Surrogate-model predictions

[ML-predicted r²SCAN+rVV10] rhombohedral Al₂O₃ (011̄2) covered by V₂MoO₈ (010): work of separation per unit area = 1.11 J/m2
[ML-predicted r²SCAN+rVV10] Au(001) on WC-ended W2C(110) (ζ-Fe2N structure) (remark: this method has passed no lab check, and failed one on pairs that react): interface separation energy = 3.06 J/m2
[ML-predicted r²SCAN+rVV10] 6H SiC (0001)A covered by hexagonal GaN (101̄0): work of separation per unit area = 3.88 J/m2
[ML-predicted r²SCAN+rVV10] KDyS₂ (101̄4) covered by tetragonal MoO₂ (101) (remark: this method failed a lab check: work of separation): work of separation per unit area = 0.99 J/m2
[ML-predicted r²SCAN+rVV10] TmOI (001) covered by AuI (001): work of separation per unit area = 0.19 J/m2
[ML-predicted r²SCAN+rVV10] Ge (110) covered by Pd₃Te₂ (010) (remark: this method failed a lab check: work of separation): work of separation per unit area = 1.83 J/m2
[ML-predicted r²SCAN+rVV10] I4/mmm TiAl3(101) on P2/c ZnWO4(010) (remark: this method failed a lab check: work of separation): work of separation per unit area = 1.85 J/m2
[ML-predicted r²SCAN+rVV10] t-HfO₂ (100) covered by Nb₅Ge₃ (110) (remark: this method failed a lab check: work of separation): work of separation per unit area = 2.2 J/m2
[ML-predicted r²SCAN+rVV10] CuScO₂ (112̄2) covered by TlBr (110): work of separation per unit area = 1.05 J/m2
[ML-predicted r²SCAN+rVV10] CaTiO₃ (001) covered by VIr₃ (110) (remark: this method failed a lab check: work of separation): work of separation per unit area = 2.55 J/m2
[ML-predicted r²SCAN+rVV10] cubic La (100) covered by Ti₅Si₃ (101̄0): work of separation per unit area = 2.7 J/m2
[ML-predicted r²SCAN+rVV10] P63/mmc Sr(0001) on P63/mmc Nb2AlC(0001): work of separation per unit area = 2.08 J/m2